Machine-learning estimates, not calculations

CuZn(110) bonded to corundum-type Ga2O3(11−20)
functional: ML-predicted r2SCAN+rVV10
remark: this method failed a lab check: a work of adhesion's change between two substrates
work of separation W_sep: 1.46 J/m²

Cu2GeS3(010) on a ZrSe3(001) substrate
functional: ML-predicted r2SCAN+rVV10
work of separation W_sep: 0.39 J/m²

Fm-3m LaSe(100) on I4/m Ti4O5(001)
functional: ML-predicted r2SCAN+rVV10
work of separation W_sep: 1.16 J/m²

monoclinic MoO2(10-1) on a Li2S(110) substrate
functional: ML-predicted r2SCAN+rVV10
remark: this method failed a lab check: work of separation
work of separation W_sep: 0.81 J/m²